Estimates for ideal, clean interfaces

compound & method & remark & interfacial work of separation [J/m^2] \\
\hline
dicalcium silicate (110) covered by strontium(10-11) & ML-estimated r2SCAN+rVV10 & this method failed a lab check: work of separation & 0.7 \\
bismuth oxyselenide (112) covered by polonium(100) & ML-estimated r2SCAN+rVV10 & this method failed a lab check: work of separation & 0.5 \\
Cmcm Y3Ge4(001) on P63/mmc Mg(0001) & ML-estimated r2SCAN+rVV10 & - & 1.4 \\
P63mc Ru7B3(10-10) on R-3c Ga2O3(10-11) & ML-estimated r2SCAN+rVV10 & this method failed a lab check: work of separation & 2.4 \\
titanium aluminide (001) covered by Mo3Al2C(100) & ML-estimated r2SCAN+rVV10 & - & 4.8 \\
magnesium germanium phosphide (110) covered by Y3Ge4(001) & ML-estimated r2SCAN+rVV10 & this method failed a lab check: work of separation & 1.6 \\
P63/mmc Cr2AlC(0001) on P42/mnm SnO2(110) & ML-estimated r2SCAN+rVV10 & this method failed a lab check: work of separation & 2.9 \\
ruthenium diphosphide (010) covered by tantalum nitride (10-10) (P-62m) & ML-estimated r2SCAN+rVV10 & this method failed a lab check: work of separation & 3.9 \\
copper selenophosphate (010) covered by Ag2ZnSiS4(010) & ML-estimated r2SCAN+rVV10 & - & 0.8 \\
PtSn(10-10) covered by yttrium monosilicide (111) & ML-estimated r2SCAN+rVV10 & - & 1.7 \\
cubic tantalum nitride (100) covered by Co2FeAl(100) & ML-estimated r2SCAN+rVV10 & - & 3 \\
P4/mmm CoPt(101) on F-43m ZnSe(111)B & ML-estimated r2SCAN+rVV10 & this method failed a lab check: work of separation & 1.3 \\
lithium cobalt oxide (0001) covered by magnesium diboride (10-11) & ML-estimated r2SCAN+rVV10 & this method failed a lab check: work of separation & 0.7 \\
F-43m AgI(110) on P-1 Te3SeO8(001) & ML-estimated r2SCAN+rVV10 & - & 0.2 \\
Pm-3m ScRh3(111) on Im-3m Ta(110) & ML-estimated r2SCAN+rVV10 & - & 5.1 \\
sodium fluoride (100) covered by RbTmO2(10-11) & ML-estimated r2SCAN+rVV10 & - & 0.3 \\